{"formula": "Rb2ZrBi2S6", "sg": "P-3", "case": "T = 300 K", "xc": "ML-r2SCAN+rVV10", "thermal-conductivity-weighted median phonon group velocity [km s⁻¹]": 1.74}